Surrogate-model predictions for possibly hypothetical materials (not calculations):

Compound; Symmetry; System; Functional; Remark; Result
LaMnRuC2(112) slab; I-4m2; -; ML-r²SCAN; -; surface energy 1.5 J/m²
CuMnAsS4; Imma; (011) surface; ML-r²SCAN; -; E_vac − EF 5.3 eV
FrTl2AgO4; P1; -; ML-HSE; -; predicted band gap 1.3 eV
SiLaON glass (30.7 at.% Si, 5.4 at.% La, 52.4 at.% O and 11.5 at.% N); -; -; ML-r²SCAN; a learned potential made the glass; predicted energy gap including band tails 3.6 eV
CaCN2(01-12) [R-3m]/Rb2ZnCl4(010) [Pnma] junction; -; -; ML-r2SCAN+rVV10; this method failed a lab check; ideal work of separation 0.4 J/m²
niobium tellurium oxide glass (Te/(Nb+Te) = 0.33); -; -; ML-r2SCAN with HSE06's shift; "a learned potential made the glass; this method failed a lab check"; predicted optical band gap (Tauc) 3.8 eV
HgAsSe2; P21/c; (010) surface; ML-r2SCAN+rVV10; -; surface energy 0.3 J/m²
Fe(110)/Bi2O3(010) (bismite type) stack; -; -; ML-r2SCAN+rVV10 with HSE06 band edges; -; electron barrier height 1.1 eV